ML estimates for known or invented materials.

When the V4Si2C(111) surface (space group Pbam, #55) is calculated with ML-r²SCAN, the electron work function is 4.08 eV.

When the BaCa2Rh(100) surface (space group Cmcm, #63) is calculated with ML-r²SCAN, the electron work function is 2.47 eV.